Output of a DFT surrogate for possibly hypothetical materials

trigonal Pd3CuSc4 in P-3, No. 147 was studied in ML-DFT-r2SCAN, where its reflectance (dip in reflectance) equals 31.3 %.

monoclinic Al6Ti2Si in C2/m, No. 12 was studied in ML-DFT-r2SCAN, where its reflectance (dip in reflectance) equals 56.3 %.

Ba2Al4Pb3Bi in P-4m2 was studied in ML-DFT-r2SCAN, where its reflectance (dip in reflectance) equals 54.6 %.

hexagonal Co3NbGe2 in P6_3/mmc, No. 194 was studied in ML-DFT-r2SCAN, where its reflectance (dip in reflectance) equals 47.6 %.

tetragonal CaTh2 in I4/mcm, No. 140 was studied in ML-DFT-r2SCAN, where its reflectance (dip in reflectance) equals 68.4 %.

Within ML-DFT-r2SCAN, tetragonal Rh4SnAuCu2 in I-42m, No. 121 is found to have a reflectance (dip in reflectance) of 53.1 %.

tetragonal Ga2YGe2 in I4/mmm, No. 139 was studied in ML-DFT-r2SCAN, where its reflectance (dip in reflectance) equals 60.7 %.

Within ML-DFT-r2SCAN, tetragonal Zr3SrRa2O6 in P4/mmm, No. 123 is found to have a reflectance (dip in reflectance) of 18.3 %.

SrFe2CuN in P4/mmm was studied in ML-DFT-r2SCAN, where its reflectance (dip in reflectance) equals 39.3 %.

Within ML-DFT-r2SCAN, rhombohedral Mn2Y2Se in R-3m, No. 166 is found to have a reflectance (dip in reflectance) of 33.8 %.

Within ML-DFT-r2SCAN, hexagonal Bi2IrRh in P-6, No. 174 is found to have a reflectance (dip in reflectance) of 44.7 %.

Y2SiSe in Pmmn was studied in ML-DFT-r2SCAN, where its reflectance (dip in reflectance) equals 32.5 %.

tetragonal In2PdSb in P4/mmm, No. 123 was studied in ML-DFT-r2SCAN, where its reflectance (dip in reflectance) equals 67.1 %.

Within ML-r2SCAN+U, cubic Pd2Co2O7 in Fd-3m, No. 227 is found to have a reflectance (dip in reflectance) of 19.8 %.

Within ML-DFT-r2SCAN, hexagonal Sn2Tc4CaSr2N3 in P-62m, No. 189 is found to have a reflectance (dip in reflectance) of 43.1 %.

monoclinic AgHf4MgSc2 in C2/m, No. 12 was studied in ML-DFT-r2SCAN, where its reflectance (dip in reflectance) equals 50.5 %.

Within ML-DFT-r2SCAN, tetragonal Al5PdRu4 in P4_122, No. 91 is found to have a reflectance (dip in reflectance) of 33.4 %.

hexagonal Cd3Mg6Sr2 in P-62m, No. 189 was studied in ML-DFT-r2SCAN, where its reflectance (dip in reflectance) equals 59.3 %.

Within ML-DFT-r2SCAN, Ta3Zn3Ga2FeRu3 in I-4c2 is found to have a reflectance (dip in reflectance) of 49.1 %.

rhombohedral W5Mo18Cr12C3N2 in R3, No. 146 was studied in ML-DFT-r2SCAN, where its reflectance (dip in reflectance) equals 56.4 %.

Within ML-DFT-r2SCAN, tetragonal Rh4Pd5Ag in P4/mmm, No. 123 is found to have a reflectance (dip in reflectance) of 67.5 %.

Within ML-DFT-r2SCAN, orthorhombic In5MgSc2 in Pbam, No. 55 is found to have a reflectance (dip in reflectance) of 56.1 %.

tetragonal Er2Cu3BRu6 in I4/mmm, No. 139 was studied in ML-DFT-r2SCAN, where its reflectance (dip in reflectance) equals 54.3 %.

Within ML-DFT-r2SCAN, trigonal Au2LaBaGe2 in P-3m1, No. 164 is found to have a reflectance (dip in reflectance) of 29.1 %.

cubic Rh7Ca4P6 in Im-3m, No. 229 was studied in ML-DFT-r2SCAN, where its reflectance (dip in reflectance) equals 45.8 %.

Within ML-DFT-r2SCAN, cubic AgCu in Pm-3m, No. 221 is found to have a reflectance (dip in reflectance) of 42.4 %.

Within ML-r2SCAN+rVV10, cubic AgYSm3S3 in Fm-3m, No. 225 is found to have a reflectance (dip in reflectance) of 24.7 %.

monoclinic SnMg2Ce2SrC3 in P2_1, No. 4 was studied in ML-DFT-r2SCAN, where its reflectance (dip in reflectance) equals 35.2 %.

tetragonal InZn2Rh4Mg in P4/mmm, No. 123 was studied in ML-DFT-r2SCAN, where its reflectance (dip in reflectance) equals 47.5 %.

Within ML-DFT-r2SCAN, As3Ir in P63/mmc is found to have a reflectance (dip in reflectance) of 43.8 %.

Within ML-DFT-r2SCAN, orthorhombic AgIr4As3 in Pmmm, No. 47 is found to have a reflectance (dip in reflectance) of 47.1 %.

orthorhombic Pd2TaS4 in Imma, No. 74 was studied in ML-DFT-r2SCAN, where its reflectance (dip in reflectance) equals 33.9 %.